A fitted model's guesses for possibly hypothetical materials.

SiC(110) (F4̄3m)/tetragonal MgF₂(100) heterojunction by ML-r2SCAN+rVV10 with HSE06 band edges => valence offset (film less substrate) 5.71 eV
cubic Cu₃TaS₄(110)/GaInP₂(100) (P4̄m2) [zincblende (110)] heterojunction by ML-r2SCAN+rVV10 with HSE06 band edges => valence offset (film less substrate) -0.46 eV
rhombohedral CaPtF₆(011̄2)/tetragonal CdZnTe₂(100) [zincblende (110)] heterojunction by ML-r2SCAN+rVV10 with HSE06 band edges => valence offset (film less substrate) -3.78 eV
P-1 HfZrO4(001) [baddeleyite (001)] on P4/nmm SrTiN2(001) by ML-r2SCAN+rVV10 with HSE06 band edges => valence offset (film less substrate) -2.43 eV
P63mc ZnO(10-10) on P-31m CdAs2O6(10-10) by ML-r2SCAN+rVV10 with HSE06 band edges => valence offset (film less substrate) 2.02 eV
cubic BaF₂(110)/tetragonal AgTcO₄(112) heterojunction by ML-r2SCAN+rVV10 with HSE06 band edges => valence offset (film less substrate) -1.80 eV
cubic BaSe(100)/orthorhombic CaSnO₃(001) heterojunction, coincidence cell 3 by ML-r2SCAN+rVV10 with HSE06 band edges => valence offset (film less substrate) 1.89 eV
orthorhombic OsP₂(101)/tetragonal Cu₂CdSnS₄(103) heterojunction, coincidence cell 3 by ML-r2SCAN+rVV10 with HSE06 band edges => valence offset (film less substrate) 0.10 eV
rhombohedral BaSnF₆(112̄0)/cubic GaN(110) heterojunction by ML-r2SCAN+rVV10 with HSE06 band edges => valence offset (film less substrate) -4.76 eV
F-43m ZnTe(111)A on Pm-3m BaSnO3(100), fit 3 by ML-r2SCAN+rVV10 with HSE06 band edges => valence offset (film less substrate) 2.40 eV
Cm AlGa3N4(010) [wurtzite (11-20)] on I41/amd TiO2(112) by ML-r2SCAN+rVV10 with HSE06 band edges => valence offset (film less substrate) 1.30 eV
cubic ScN(100)/cubic InP(110) heterojunction, coincidence cell 2 by ML-r2SCAN+rVV10 with HSE06 band edges => valence offset (film less substrate) 0.22 eV
orthorhombic SrIn₂O₄(001)/orthorhombic LaYO₃(100) heterojunction by ML-r2SCAN+rVV10 with HSE06 band edges => valence offset (film less substrate) -0.11 eV
orthorhombic Te₂SO₇(010)/cubic YNiSb(110) heterojunction by ML-r2SCAN+rVV10 with HSE06 band edges => valence offset (film less substrate) -3.73 eV
Pnma Ca2Ge(100) on F-43m ScAuSn(110), fit 3 by ML-r2SCAN+rVV10 with HSE06 band edges => valence offset (film less substrate) -0.47 eV
F-43m InSb(110) on Fm-3m K2O(110) by ML-r2SCAN+rVV10 with HSE06 band edges => valence offset (film less substrate) 1.79 eV
orthorhombic GdGaO₃(100)/tetragonal MgF₂(110) heterojunction by ML-r2SCAN+rVV10 with HSE06 band edges (remark: 4f levels left out) => valence offset (film less substrate) 2.48 eV
monoclinic B₄C(010)/tetragonal CuInSe₂(101) heterojunction by ML-r2SCAN+rVV10 with HSE06 band edges => valence offset (film less substrate) -0.88 eV
monoclinic TaON(100)/cubic Ge(100) heterojunction by ML-r2SCAN+rVV10 with HSE06 band edges => valence offset (film less substrate) -2.84 eV
cubic Y₃Al₅O₁₂(110)/cubic InP(110) heterojunction by ML-r2SCAN+rVV10 with HSE06 band edges => valence offset (film less substrate) -2.75 eV
tetragonal Zr₃GeO₈(001)/hexagonal MoS₂(0001) heterojunction by ML-r2SCAN+rVV10 with HSE06 band edges => valence offset (film less substrate) -3.00 eV
cubic IrP₃(110)/monoclinic Cu₂GeSe₃(010) heterojunction by ML-r2SCAN+rVV10 with HSE06 band edges => valence offset (film less substrate) 0.80 eV
I41/a SrMoO4(001) on Fm-3m Rb2PtCl6(100) by ML-r2SCAN+rVV10 with HSE06 band edges => valence offset (film less substrate) -1.03 eV
cubic CsPbBr₃(100)/cubic InP(100) heterojunction, coincidence cell 2 by ML-r2SCAN+rVV10 with HSE06 band edges => valence offset (film less substrate) 0.37 eV
trigonal SrZn₂P₂(0001)/monoclinic Ta₂O₅(111) heterojunction by ML-r2SCAN+rVV10 with HSE06 band edges => valence offset (film less substrate) 3.40 eV
tetragonal LiOH(001)/tetragonal CuInS₂(101) heterojunction by ML-r2SCAN+rVV10 with HSE06 band edges => valence offset (film less substrate) -0.84 eV
cubic CdSe(100)/cubic BaSnO₃(100) heterojunction by ML-r2SCAN+rVV10 with HSE06 band edges => valence offset (film less substrate) 1.54 eV
I4/mmm SrO2(001) on P42/nmc HfO2(100) by ML-r2SCAN+rVV10 with HSE06 band edges => valence offset (film less substrate) 0.63 eV
cubic ZnTe(111)B/hexagonal BN(0001) heterojunction by ML-r2SCAN+rVV10 with HSE06 band edges => valence offset (film less substrate) 2.30 eV
cubic MgAl₂O₄(111)/trigonal CaZn₂P₂(101̄1) heterojunction by ML-r2SCAN+rVV10 with HSE06 band edges => valence offset (film less substrate) -3.52 eV
R-3m TlErS2(0001) on P31c Ge3N4(10-10) by ML-r2SCAN+rVV10 with HSE06 band edges (remark: 4f levels left out) => valence offset (film less substrate) 1.30 eV
monoclinic HfSe₃(001)/cubic Cu₃NbS₄(110) heterojunction by ML-r2SCAN+rVV10 with HSE06 band edges => valence offset (film less substrate) -0.18 eV